Machine-learning estimates, not calculations

Crystal & Symmetry & System & Theory & Remark & Result \\
\hline
monoclinic Ga2O3 & - & arsenic–aluminum defect pair (AsGa–AlGa) & surrogate hybrid DFT (HSE06) & shallow levels aren't counted & (0/+2) level relative to the valence band maximum 2.9 eV \\
fcc Ni & - & nickel-vacancy-assisted migration of nickel-site sodium & estimated DFT (r2SCAN) & - & migration barrier 1.49 eV \\
diamond cubic Si & - & pair made of the vanadium interstitial and substitutional selenium & ML-estimated hybrid DFT (HSE06) & shallow levels aren't counted & (0/+1) level relative to the valence band maximum 0.97 eV \\
α-quartz GeO2 & - & migration of the carbon interstitial, q = -2 & ML-estimated hybrid DFT (HSE06) & - & migration barrier 1.99 eV \\
wurtzite AlN & P63mc & Sn on Al's site next to Ti on Al's site & surrogate hybrid DFT (HSE06) & - & association energy (energy released on pairing) for Sn_Al^{•} + Ti_Al^{×} ⇌ (Sn_Al-Ti_Al)^{•} 0.1 eV \\
rock-salt MgO & - & nickel–tin defect pair (Ni_i–Sn_Mg) & ML-hybrid DFT (HSE06) & - & association energy (energy released on pairing) for neutral pair from neutral constituents 0.62 eV \\
ferroelectric orthorhombic HfO2 & - & manganese–tantalum defect pair (Mn_i–Ta_Hf) & estimated hybrid DFT (HSE06) & - & association energy (energy released on pairing) for Ta_Hf^{•} + Mn_i^{•••} ⇌ (Ta_Hf-Mn_i)^{••••} -0.19 eV \\
zinc-blende InP & F-43m & Sb on In's site next to a vacancy of P & surrogate hybrid DFT (HSE06) & - & association energy (energy released on pairing) for Sb_In^{•} + V_P^{•} ⇌ (Sb_In-V_P)^{••} 0.63 eV \\